MgInAlO4 (space group P4122, no. 91); ML-DFT-r2SCAN; c-axis electron effective mass: 0.4 m0
C15H13I (space group Cc, no. 9); ML-r2SCAN+rVV10; c-axis electron effective mass: 3 m0
Ba2YInS5 (space group Cmc21, no. 36); ML-r2SCAN+rVV10; c-axis electron effective mass: 0.4 m0
Ti3Bi2(AsO4)6 (space group R3); ML-DFT-r2SCAN; c-axis electron effective mass: 11 m0
SrSm2ZnO5 (space group Pnma, no. 62); ML-DFT-r2SCAN; c-axis electron effective mass: 0.9 m0
K3Hg2Cl2F5 (space group I4/mmm, no. 139); ML-DFT-r2SCAN; c-axis electron effective mass: 0.6 m0
KNa2SbF6 (space group R3); ML-r2SCAN+rVV10; c-axis electron effective mass: 1.8 m0
Ag4HfSe4 (space group I-42m, no. 121); ML-r2SCAN+rVV10; c-axis electron effective mass: 0.28 m0
ZnMnCr2O6 (space group P21, no. 4); ML-r2SCAN+U; c-axis electron effective mass: 4 m0
Rb2Mo3O10 (rubidium trimolybdate) (space group C2/c, no. 15); ML-DFT-r2SCAN; c-axis electron effective mass: 8 m0
Na2BaMgP2 (space group Pmc21, no. 26); ML-r2SCAN+rVV10; c-axis electron effective mass: 0.4 m0
MgGaRhO4 (space group P4122, no. 91); ML-r2SCAN+U; c-axis electron effective mass: 0.9 m0
Ni3Sn2GeO8 (space group P-1); ML-r2SCAN+U; c-axis electron effective mass: 0.3 m0
Ni12Sb3Mo4AsO34 (space group R32, no. 155); ML-r2SCAN+U; c-axis electron effective mass: 7 m0
TlLaW2O8 (space group P2, no. 3); ML-DFT-r2SCAN; c-axis electron effective mass: 3 m0
Ca4AsTe2Cl (space group I4/mmm, no. 139); ML-DFT-r2SCAN; c-axis electron effective mass: 0.5 m0